Surrogate-model predictions

Calculations on face-centered cubic Ag (100) grown on hexagonal Re (10-10) with ML-predicted r2SCAN+rVV10 yield a work of separation of 3.32 J m⁻².
With ML-predicted r2SCAN+rVV10, we obtain for trigonal NiTe2 (0001) grown on cubic PrH2 (110) a work of separation of 1.32 J m⁻².